ML-r²SCAN predicts that the Al host with Pd solute at T = 550 K has a free energy of segregation to grain boundaries of -0.38 eV.

ML-r²SCAN predicts that AlSnNO<sub>6</sub> in #102 (temperature: 300) has a mean lattice thermal conductivity with one isotope of each element at 300 K by the Boltzmann equation in r2SCAN of 16.4 W/(m K).

ML-r²SCAN predicts that TaIn<sub>2</sub>Pd<sub>6</sub>Pt<sub>15</sub> in #159 has an estimated band gap of 0.00 eV.

ML-r²SCAN gives Hf<sub>3</sub>TiPt<sub>8</sub>O<sub>24</sub> in #2 an electronic permittivity of 7.46.

ML-r2SCAN+rVV10 gives Rb<sub>2</sub>Li<sub>2</sub>PuTe<sub>4</sub> in #12 a mean electron effective mass of 6.5 electron masses.

ML-r2SCAN+rVV10 predicts that DyHoGeCl2 in P-1 has a hole mass of 0.84 m_e.

ML-r2SCAN+D3 gives glassy S<sub>49</sub>Se<sub>31</sub>Sc<sub>13</sub>Ge<sub>7</sub> (remark: a learned potential made the glass) a formation energy of -0.33 eV/atom.

ML-r2SCAN with HSE06's shift gives amorphous Si61La23Cu9K7 oxide (remark: a learned potential made the glass; this method failed a lab check) an estimated Tauc gap of 5.50 eV.

ML-r2SCAN+rVV10 with HSE06 band edges gives Fm-3m Co(111) on I-43m Li3NbO4(110) (remark: this method failed a lab check) an electron barrier of 1.61 eV.

ML-r2SCAN+rVV10 with HSE06 band edges predicts that monolayer ZrS2 on ZrSiTe (remark: this method failed a lab check) has an electron barrier of 0.29 eV.

ML-r²SCAN predicts that La3CdGaS7 in Aea2 has a hole mass of 1.55 m_e.

ML-HSE06 with spin–orbit coupling gives the junction between AlP and In<sub>0.25</sub>Al<sub>0.375</sub>Ga<sub>0.375</sub>P (substrate: GaP(001)) (remark: this method failed a lab check) an electron barrier from the first layer into the second of 0.31 eV.